Rough figures, taken from calculations and perturbed at random

1. 4H-SiC, single Si vacancy immediately neighbouring the F_C substitutional defect: approximate HSE06 location of ε(-1/-2) above the valence band edge 3.11 eV
2. wurtzite GaN (P63mc), complex of In substituting for Ga and Mg on the Ga site: approximate HSE06 (remark: a level of In_Ga–Mg_Ga(0) may be missing) transition level above valence band (0/-1) 0.16 eV